Estimated by a model fitted to DFT

ML-estimated HSE06 predicts that the tin-tungsten pair (Sn<sub>Ga</sub>–W<sub>Ga</sub>) in GaN (remark: shallow levels aren't counted) has a transition level above valence band (+3/+2) of 1.38 eV.
ML-predicted HSE06 gives the aluminum-sodium pair (Al<sub>Ga</sub>–Na<sub>Ga</sub>) in GaAs (remark: shallow levels aren't counted) a transition level above valence band (-1/-2) of 0.35 eV.
ML-HSE06 predicts that the silicon-oxygen pair (Si<sub>Al</sub>–O<sub>i</sub>) in AlN (remark: shallow levels aren't counted) has a transition level above valence band (+1/-1) of 2.64 eV.
ML-predicted HSE06 gives Sn on Hf's site next to interstitial Fe in monoclinic HfO2 (space group P21/c) (remark: shallow levels aren't counted) a transition level above valence band (0/-2) of 4.46 eV.
ML-HSE06 gives the zirconium-vacancy pair (Zr<sub>W</sub>–V<sub>W</sub>) in 2H-WSe<sub>2</sub> (space group P6<sub>3</sub>/mmc, hexagonal) (remark: shallow levels aren't counted) a transition level above valence band (0/-1) of 0.18 eV.
surrogate HSE06 predicts that Ga on La's site next to interstitial H in rhombohedral LaAlO3 (space group R-3c) (remark: shallow levels aren't counted) has a transition level above valence band (+2/+1) of 0.05 eV.
ML-predicted HSE06 gives the beryllium-manganese pair (Be<sub>C</sub>–Mn<sub>i</sub>) in C (space group Fd-3m, cubic) (remark: shallow levels aren't counted) a transition level above valence band (+1/0) of 2.5 eV.
estimated HSE06 gives Sn on C's site next to Ti on C's site in 4H-SiC (space group P63mc) (remark: shallow levels aren't counted) a transition level above valence band (+1/0) of 1.29 eV.